Rough figures, taken from calculations and perturbed at random.

If you need the energy of the lowest-lying structure found with net charge +1 and pair distance 3.49 Å, referenced to the closest pair for an oxygen vacancy defect complexed with a gallium atom occupying a titanium lattice site ($\mathrm{Vac_{O}}$–$\mathrm{Ga_{Ti}}$) in rutile titania (P4$_{2}$/mnm) (remark: sensitive to the host's soft mode), approximate DFT (r2SCAN) gives 0.15 eV.
For reference, the approximate r2SCAN+rVV10 with HSE06 band edges valence band step from the substrate to the film for orthorhombic disilicon dinitride oxide (110) on a columbite calcium metaniobate (010) substrate is 1.51 eV.
In approximate hybrid DFT (HSE06), the metastable trap depth E$_{c}$ − E$_{t}$ (2+/+) associated with hydrogen at an interstitial site complexed with an oxygen vacancy defect ($\mathrm{H_{i}}$–$\mathrm{Vac_{O}}$) in wurtzite zinc(II) oxide (P6$_{3}$mc) (remark: the atom fills the vacancy) is about 2.2 eV.
The conduction band step from the bottom layer to the top layer that approximate r2SCAN+rVV10 with HSE06 band edges assigns to PbO on YOBr is about 0.15 eV.
Here the barrier to long-range migration in three dimensions for $\mathrm{S_{i}}$ migration in diamond-cubic carbon (neutral) is given by approximate DFT (r2SCAN) as about 4.0 eV.
According to approximate DFT (r2SCAN), the ideal work of separation with unrelaxed surfaces for the BeTa/a-SiO$_{2}$ interface (remark: a learned potential made the glass) equals about 2.35 J/m².
According to approximate DFT (r2SCAN), the energy for In-site substitution in the second In$_{0.25}$Ga$_{0.75}$N atomic layer with respect to the main interfacial site for a substitutional Sc impurity (Ga or In site) at the In$_{0.25}$Ga$_{0.75}$N/GaN(0001) interface (2.85×10¹⁴ per cm²) (remark: a nearly equal site gives another shift) equals about 0.00 eV.
If approximate hybrid DFT (HSE06) is used for N on C's site next to a vacancy of C in 3C-SiC (F-43m), the resulting binding energy (> 0 is attractive) for E$_{F}$ at the VBM is about -0.97 eV.
The predicted trap level E$_{t}$ − E$_{v}$ (0/2-) for B on Si's site next to interstitial F in 4H-SiC (P63mc) (remark: B_Si–F_i can rearrange into a lower defect), using approximate hybrid DFT (HSE06), is about 2.23 eV.
Approximate DFT (r2SCAN) E$_{m}$ (3D, upper bound) for $\mathrm{Ga_{i}}$ migration in orthorhombic yttrium trifluoride (+3 charge state): about 1.93 eV.
Within approximate r2SCAN+rVV10 with HSE06 band edges, the conduction band step from the substrate to the film for C2/c Nb2O5(001) on P63/mmc MoTe2(0001) comes to -1.40 eV.
If approximate r2SCAN with HSE06 band edges is used for Gd5Si3 on GaN(000-1) (remark: this method failed its lab check; 4f levels left out), the resulting hole barrier height is 2.3 eV.
For Al0.9375Ga0.0625As/In0.1875Ga0.8125As on GaAs(001), the conduction band step from the first layer to the second layer at the approximate HSE06 + SOC level of theory is -0.42 eV.
The approximate DFT (r2SCAN) number for the ideal work of separation with unrelaxed surfaces of the manganese monosilicide/a-HfSiO$_{4}$ interface (remark: a learned potential made the glass) is about 1.0 J/m².
